Learned estimates of DFT results for real and hypothetical materials (not simulated directly).

With ML-r²SCAN+U, we obtain for Hf3Ta3V2O16 (hafnium tantalum vanadium oxide) (space group P1) a C11 of 330 GPa.
Calculations on a Bi2Ti4O11(100) [C2/c]/CdTe(100) [F-43m] stack with ML-r²SCAN+rVV10 with HSE06 band edges yield an electron barrier from CdTe into Bi2Ti4O11 of -0.12 eV.
With ML-hybrid DFT (HSE06), we obtain for Lu3CuSiS7 (space group P21) a clamped-ion polarisability of 36.9 Å³ per formula unit.
With ML-r²SCAN+rVV10, we obtain for Mn5In2Sb6 (manganese indium antimonide) (space group Pbam) a C33 of 95 GPa.